Estimates, from a fitted model

Columns: ML-estimated lattice contribution to the thermal conductivity [W/(m K)]; ML-estimated incompressibility [gigapascals]; ML-estimated Debye temperature [K]
BiTeAsS2 0.76 38.9 190
Ce0.85Fe3.8Ru0.2Sb12 1.46 90 300
SnMgAs2 8.7 54 270
OsSi3 10.7 188 460
MgPd2B1.6P2.4 6.6 131 350
PdCdRb2 (Fm-3m) 0.85 15.1 120
Ag2EuTe2 0.60 40.7 150
Ga2Ca5Sb6 1.20 43.9 240
Al2Ba3As4 1.05 41.1 230
ZnSiSb2 11.3 59 280
BaLa2Hg0.02Cd0.98S5 1.02 58 260
Ti3ScSb2 8.6 94 290
SrMg2As2 5.8 48.6 350
KN 2.17 21.1 260
In2Co5Sb6 2.73 104 300
Ba0.92Fe3.97Os0.03Sb12.04 1.94 91 290
Sc6Te2Se (C2/m) 4.74 72 300
LaCo1.9206Pd0.0594As2 4.59 88 320
Rh2Al4Sr 5.00 106 380
NiYEu 2.49 40.9 190